These calculated values have been blurred a little, so none is exact

At the approximate HSE06 level, a complex of a Be_B substitution and beryllium substituting for boron in zinc-blende BAs shows a binding energy (positive if they attract) (Be_B(-1) + Be_B(-1) + 2 h⁺ → Be_B–Be_B(0)) of -0.19 eV.
At the approximate HSE06 level, a nearest-neighbor pair of tin at a gallium site and indium in place of one gallium atom in β-Ga2O3 shows a binding energy (positive if they attract) (between neutral defects) of -0.46 eV.
At the approximate HSE06 level, substitutional Si on the Ga sublattice next to substitutional Sn on the Ga sublattice in wurtzite GaN (remark: at or just beyond a band edge in HSE06) shows a E(+2/0) − E_VBM of 3.45 eV.
According to approximate HSE06, the N_C-H_i complex in 3C-SiC [F-43m] has a binding energy with pair and constituents neutral of 1.29 eV.
According to approximate HSE06, Al on Zr's site next to Ta on Hf's site in HfZrO4 [Pc] (an ordered alloy) has a binding energy (positive if they attract) (Al_Zr(-1) + Ta_Hf(+1) → Al_Zr–Ta_Hf(0)) of 0.13 eV.
At the approximate HSE06 level, a nearest-neighbor pair of Zn in place of one Al atom and La replacing an Al atom in alpha-Al2O3 [R-3c] (remark: the host may rearrange around La_Al–Zn_Al(+2)) shows a +2/+1 thermodynamic level (from VBM) of 0.47 eV.
At the approximate HSE06 level, the As_C-H_i pair in diamond shows a binding energy associated with As_C(+1) + H_i(0) → As_C–H_i(+1) of -0.38 eV.
According to approximate HSE06, an yttrium atom occupying a titanium site beside aluminum at a titanium site in anatase TiO2 [I41/amd] has a thermodynamic 0/-2 level above the valence band of 1.29 eV.
According to approximate HSE06, substitutional La on the Zr sublattice paired with Nb replacing a Zr atom in monoclinic ZrO2 (remark: the host may rearrange around La_Zr–Nb_Zr(+2)) has a distance of the +2/+1 level below the conduction band of 5.1 eV.
According to approximate HSE06, La on the Zr sublattice and the Y-on-Zr substitution side by side in zircon-type ZrSiO4 has a binding energy, neutral complex from neutral partners of 0.34 eV.
At the approximate HSE06 level, a vacancy on the In sublattice as a nearest neighbour of a single S atom replacing P in zinc-blende InP [F-43m] (remark: S_P–v_In can rearrange into a lower defect; v_In(0) can rearrange into a lower defect; the host may rearrange around v_In(0); v_In can rearrange into a lower defect) shows a E_B (neutral) of 2.37 eV.
At the approximate HSE06 level, an extra, interstitial F atom in α-quartz SiO2 (remark: F_i can rearrange into a lower defect) shows a location of ε(0/-1) above the valence band edge of 1.74 eV.